Estimates for ideal, clean interfaces

Cr(110) deposited on Ti2N(110) (anti-rutile structure) / ML-r2SCAN+rVV10 (remark: this method has passed no lab check, and failed one on pairs that react) / work of separation: 3.26 J/m²
Ta(110) deposited on YAlO3(010) (orthorhombic perovskite structure) / ML-r2SCAN+rVV10 (remark: this method failed a lab check: a work of adhesion's change between two substrates) / work of separation: 2.85 J/m²
hcp Lu(0001) on trigonal BaMg2Bi2(0001) / ML-r2SCAN+rVV10 (remark: this method failed a lab check: work of separation) / work of separation: 1.57 J/m²
Fm-3m YH2(110) on Fd-3m YIr2(110) / ML-r2SCAN+rVV10 / work of separation: 3.09 J/m²
Au(001) deposited on CaF2(110) (fluorite structure) / ML-r2SCAN+rVV10 (remark: this method failed a lab check: a work of adhesion's change between two substrates) / work of separation: 0.53 J/m²
L12 HfIr3(100) on rhombohedral Ba3Nb2O8(01-12) / ML-r2SCAN+rVV10 (remark: this method failed a lab check: work of separation) / work of separation: 1.43 J/m²
orthorhombic NbB(010) on fcc Al(100) / ML-r2SCAN+rVV10 / work of separation: 3.7 J/m²
cubic CsCl(100) on monoclinic Gd3BiO3(100) / ML-r2SCAN+rVV10 / work of separation: 0.79 J/m²
cubic FeRh(100) on B27-TiB(001) / ML-r2SCAN+rVV10 / work of separation: 6.06 J/m²
α-SeO2(100) on rhombohedral Ga2O3(0001) / ML-r2SCAN+rVV10 / work of separation: 0.54 J/m²
cubic Cu3Au(100) on fcc Ac(110) / ML-r2SCAN+rVV10 / work of separation: 2.52 J/m²
tetragonal ZnF2(110) on half-Heusler YNiSb(110) / ML-r2SCAN+rVV10 / work of separation: 1.15 J/m²
hexagonal MoSe2(0001) on trigonal Ho2O2Se(0001) / ML-r2SCAN+rVV10 / work of separation: 0.36 J/m²
tetragonal Pd4Se(001) on rhombohedral SnSb2Te4(0001) / ML-r2SCAN+rVV10 (remark: this method failed a lab check: work of separation) / work of separation: 1.88 J/m²
orthorhombic RuGa2(010) on PbFCl-type NdOCl(001) / ML-r2SCAN+rVV10 / work of separation: 0.35 J/m²
SiO2(101) (P41212) on trigonal SrMg2Sb2(0001) / ML-r2SCAN+rVV10 / work of separation: 2.03 J/m²
hexagonal ZrNi3(10-11) on β-FeSi2(110) / ML-r2SCAN+rVV10 (remark: this method failed a lab check: work of separation) / work of separation: 4.59 J/m²
Pb(001) deposited on C-terminated Ti3AlC(001) (antiperovskite structure) / ML-r2SCAN+rVV10 (remark: this method has passed no lab check, and failed one on pairs that react) / work of separation: 1.58 J/m²
orthorhombic Pd3Te2(021) on orthorhombic Ca2SnO4(010) / ML-r2SCAN+rVV10 (remark: this method failed a lab check: work of separation) / work of separation: 0.98 J/m²
hexagonal Hf(0001) on rutile IrO2(110) / ML-r2SCAN+rVV10 / work of separation: 5.69 J/m²
cubic CoAl(100) on hexagonal Ta4AlC3(0001) / ML-r2SCAN+rVV10 / work of separation: 6.59 J/m²
Mg(0001) deposited on Ta3N5(011) (pseudobrookite structure) / ML-r2SCAN+rVV10 (remark: this method failed its lab check) / work of separation: 1.33 J/m²
C15 YNi2(100) on body-centered tetragonal In(110) / ML-r2SCAN+rVV10 / work of separation: 2.5 J/m²
I4/mmm TiAl3(101) on Fm-3m BaSe(100) / ML-r2SCAN+rVV10 (remark: this method failed a lab check: work of separation) / work of separation: 0.92 J/m²
β′-TaRu(110) on zinc-blende AlSb(100) / ML-r2SCAN+rVV10 (remark: this method failed a lab check: work of separation) / work of separation: 2.27 J/m²
P63/mcm Ti5Si3(10-10) on Fd-3m PrPt2(100) / ML-r2SCAN+rVV10 / work of separation: 3.73 J/m²
ilmenite-type CaSnO3(01-12) on cubic K2Se(111) / ML-r2SCAN+rVV10 / work of separation: 0.48 J/m²
cubic Ge(100) on tetragonal BaCu2O2(101) / ML-r2SCAN+rVV10 / work of separation: 1.02 J/m²
Pd(001) deposited on Pd2Si(10−11) (Fe2P structure) / ML-r2SCAN+rVV10 (remark: this method has passed no lab check, and failed one on pairs that react) / work of separation: 3.49 J/m²
trigonal IrGe4(10-10) on cubic LaMg(100) / ML-r2SCAN+rVV10 / work of separation: 2.9 J/m²
B2 ErMg(110) on cubic MgPd(111) / ML-r2SCAN+rVV10 / work of separation: 2.79 J/m²
orthorhombic BaCO3(101) on rhombohedral CaCN2(01-12) / ML-r2SCAN+rVV10 / work of separation: 0.58 J/m²